ML-r2SCAN gives Ti6AlSn [I-42d] a predicted energy band gap of 0.0 eV.

ML-r2SCAN gives Sr2AuGa6 [P-3m1] a predicted energy band gap of 0.0 eV.